Surrogate-model predictions for real and hypothetical materials (not first-principles results).

Calculations on C<sub>26</sub>H<sub>22</sub>CuCl<sub>4</sub>O<sub>10</sub> [P-1] with ML-r²SCAN+rVV10 yield an enthalpy of formation of -0.35 eV per atom.
Calculations on BaSrGeAs<sub>2</sub> [P321] with ML-r²SCAN+rVV10 yield an enthalpy of formation of -1.05 eV per atom.
Calculations on TiPb<sub>12</sub>Zn<sub>3</sub> [P4/mmm] with ML-r²SCAN yield an enthalpy of formation of 0.10 eV per atom.
Calculations on Sr4PdO6 [R-3c] with ML-HSEsol yield an enthalpy of formation of -2.34 eV per atom.
With ML-r²SCAN, we obtain for Sr2CdCa [Fm-3m] an enthalpy of formation of -0.16 eV per atom.
Calculations on Zr34B6N17 [I-4] with ML-r²SCAN+rVV10 yield an enthalpy of formation of -1.42 eV per atom.
With ML-r²SCAN, we obtain for Sr<sub>2</sub>Pt<sub>4</sub>Ge<sub>3</sub>P [P-4m2] an enthalpy of formation of -0.85 eV per atom.
Calculations on MnMoPt [Pnma] with ML-r²SCAN yield an enthalpy of formation of -0.28 eV per atom.
With ML-r²SCAN, we obtain for Sr2MgAl17Ag5 [Fmm2] an enthalpy of formation of -0.10 eV per atom.
Calculations on Na<sub>9</sub>Cr<sub>2</sub>WN<sub>9</sub> [P-1] with ML-r²SCAN yield an enthalpy of formation of -0.53 eV per atom.
Calculations on La<sub>3</sub>AuAl<sub>3</sub> [C2/m] with ML-r²SCAN yield an enthalpy of formation of -0.55 eV per atom.
Calculations on KTlCdF6 [P42nm] with ML-r²SCAN yield an enthalpy of formation of -2.42 eV per atom.
With ML-revTPSS, we obtain for Fe<sub>8</sub>B<sub>15</sub>C [P1] an enthalpy of formation of -0.27 eV per atom.
Calculations on Cs<sub>5</sub>NaTi<sub>2</sub>O<sub>7</sub> [P2<sub>1</sub>] with ML-r²SCAN yield an enthalpy of formation of -2.39 eV per atom.
With ML-r²SCAN+U, we obtain for Ba<sub>2</sub>Ni<sub>2</sub>P<sub>2</sub>W<sub>2</sub>O<sub>13</sub> [C2/c] an enthalpy of formation of -2.42 eV per atom.
With ML-r²SCAN+rVV10, we obtain for ZrCoNiBr<sub>8</sub> [P-31c] an enthalpy of formation of -1.09 eV per atom.
Calculations on SrO2 [C2/m] with ML-r²SCAN yield an enthalpy of formation of -2.09 eV per atom.
Calculations on Ti<sub>2</sub>SiSb<sub>3</sub> [P-4m2] with ML-r²SCAN yield an enthalpy of formation of -0.39 eV per atom.
With ML-r²SCAN+U, we obtain for K<sub>2</sub>Cu<sub>3</sub>O<sub>4</sub> [Pmna] an enthalpy of formation of -1.08 eV per atom.
Calculations on LaRhPdSb2 [P4/nmm] with ML-r²SCAN yield an enthalpy of formation of -0.97 eV per atom.
With ML-r²SCAN+U, we obtain for Ca<sub>3</sub>Mn<sub>2</sub>O<sub>8</sub> [P-43m] an enthalpy of formation of -2.41 eV per atom.
With ML-r²SCAN, we obtain for V<sub>3</sub>ON [Cmmm] an enthalpy of formation of -1.39 eV per atom.
With ML-r²SCAN, we obtain for SrLa2Cu2 [P4/mbm] an enthalpy of formation of -0.04 eV per atom.
With ML-r²SCAN, we obtain for Ba<sub>2</sub>Pd<sub>3</sub>AgGe<sub>4</sub> [P-4m2] an enthalpy of formation of -0.58 eV per atom.